Estimates for ideal, clean interfaces

At the estimated r²SCAN+rVV10 level, the CaCl$_2$(010)/Mg$_3$Nb$_6$O$_{11}$(0001) interface shows a work of separation (WoS) of 0.7 J/m².

At the estimated r²SCAN+rVV10 level, a film of Ta(110) on VB(101) (remark: this method has passed no lab check, and failed one on pairs that react) shows an interfacial cleavage energy of 5.1 J/m².

According to estimated r²SCAN+rVV10, the CaPtF$_6$(01-12)/Ag$_2$SeO$_4$(001) interface has a work of separation (WoS) of 0.6 J/m².

At the estimated r²SCAN+rVV10 level, the V$_3$B$_4$(112)/Ba$_2$ZnAs$_2$(010) interface (remark: this method failed a lab check: work of separation) shows a work of separation (WoS) of 1.2 J/m².